Machine-learning estimates, not calculations

- A-lanthanum(III) oxide, C_La–C_O complex: surrogate HSE06 (remark: shallow levels aren't counted) transition level below conduction band (+7/+5) 3.41 eV
- cubic diamond (carbon), V_C–Cr_i complex: ML-estimated HSE06 binding energy (positive if they attract) (v_C(-1) + Cr_i(-1) → v_C–Cr_i(-2)) 7.87 eV
- 2H-tungsten(IV) sulfide [No. 194], Ge_W–P_S complex: ML-estimated HSE06 (remark: shallow levels aren't counted) transition level below conduction band (-2/-3) 0.1 eV
- 4H-carborundum, Ge_Si–Si_i complex: ML-predicted HSE06 binding energy (positive if they attract) (Ge_Si(0) + Si_i(+2) → Ge_Si–Si_i(+2)) -0.1 eV
- zinc-blende GaSb [F-43m], Cu on Ga's site next to Lu on Ga's site: ML-HSE06 binding energy (positive if they attract) (Cu_Ga(0) + Lu_Ga(0) → Cu_Ga–Lu_Ga(0)) 0.14 eV
- cubic zinc(II) sulfide, Si_Zn–V_Zn complex: ML-estimated HSE06 binding energy (positive if they attract) (Si_Zn(0) + v_Zn(-2) → Si_Zn–v_Zn(-2)) 0.43 eV
- 2H-MoS2 [P63/mmc], Al on Mo's site next to Mg on Mo's site: ML-HSE06 binding energy (positive if they attract) (Fermi level at mid-gap) 0.19 eV
- baddeleyite (zirconium oxide), K_Zr–Mn_Zr complex: surrogate HSE06 (remark: shallow levels aren't counted) transition level above valence band (0/-1) 1.2 eV
- hexagonal boron nitride, F_N–Na_i complex: ML-estimated HSE06 binding energy (positive if they attract) (F_N(0) + Na_i(-1) → F_N–Na_i(-1)) 3.84 eV
- baddeleyite-type hafnium dioxide, Mo_Hf–S_O complex: estimated HSE06 (remark: shallow levels aren't counted) transition level above valence band (0/-1) 4.29 eV
- monoclinic gallia, Mn_Ga–V_Ga complex: ML-HSE06 (remark: shallow levels aren't counted) transition level above valence band (+1/0) 1.26 eV
- ZB indium monophosphide, F_P–N_P complex: ML-predicted HSE06 (remark: shallow levels aren't counted) transition level above valence band (+1/0) 0.94 eV